Properties predicted by machine learning for real and hypothetical materials (not first-principles results):

[ML-r2SCAN+rVV10] amorphous In12Se73S15 (remark: a learned potential made the glass): ΔE_form = -0.08 eV/atom
[ML-r2SCAN+rVV10] non-crystalline HfO₂-Al₂O₃-Ta₂O₅ (molar ratio 73.4:19:7.6) (remark: a learned potential made the glass): ΔE_form = -3.50 eV/atom
[ML-r2SCAN+rVV10] non-crystalline Se₄₈Ti₃₄Ga₁₈ (remark: a learned potential made the glass): ΔE_form = -0.82 eV/atom
[ML-r2SCAN+rVV10] amorphous Ca48Si28Hf24 oxide (remark: a learned potential made the glass): ΔE_form = -3.36 eV/atom
[ML-r2SCAN+rVV10] amorphous As13Ge16S43Se28 (remark: a learned potential made the glass): ΔE_form = -0.13 eV/atom
[ML-r2SCAN meta-GGA] a-Os₇₅B₁₃Zr₁₂ (remark: a learned potential made the glass): ΔE_form = 0.11 eV/atom
[ML-r2SCAN meta-GGA] amorphous Fe71B21Mo8 (remark: a learned potential made the glass): ΔE_form = 0.07 eV/atom
[ML-r2SCAN meta-GGA] amorphous Zr57Si20B23 (remark: a learned potential made the glass): ΔE_form = -0.47 eV/atom
[ML-r2SCAN meta-GGA] a-Cu₄₄Al₃₉Ta₁₀P₇ (remark: a learned potential made the glass): ΔE_form = -0.16 eV/atom
[ML-r2SCAN+rVV10] non-crystalline Si₈₆O₁₄ (ρ = 2.163 g/cm³) (remark: a learned potential made the glass): ΔE_form = -0.29 eV/atom
[ML-r2SCAN+rVV10] non-crystalline Sb₅₄Ge₄₂As₄ (remark: a learned potential made the glass): ΔE_form = 0.15 eV/atom
[ML-r2SCAN+rVV10] non-crystalline S₆₆As₁₄Al₁₃Te₇ (remark: a learned potential made the glass): ΔE_form = -0.29 eV/atom
[ML-r2SCAN+rVV10] non-crystalline Bi₂O₃-BaO-Nb₂O₅ (molar ratio 41.7:48.5:9.8) (remark: a learned potential made the glass): ΔE_form = -2.07 eV/atom
[ML-r2SCAN+rVV10] non-crystalline SnO₂-TeO₂-SiO₂-GeO₂ (molar ratio 70:20:6:4) (remark: a learned potential made the glass): ΔE_form = -1.70 eV/atom
[ML-r2SCAN+rVV10] non-crystalline In₂O₃-GeO₂-SnO₂ (molar ratio 50.4:43.6:6) (remark: a learned potential made the glass): ΔE_form = -1.78 eV/atom
[ML-r2SCAN+rVV10] non-crystalline C₃₇H₆Si₅₇ (ρ = 2.284 g/cm³) (remark: a learned potential made the glass): ΔE_form = 0.28 eV/atom